Predictions of a model fitted to DFT for real and hypothetical materials (not simulated directly).

[ML-BEEF-vdW, on RPBE's structures] Ce2BiN (P4/nmm, No. 129), (001) face: adsorption energy ΔE_H calculated with the BEEF-vdW functional = 0.3 eV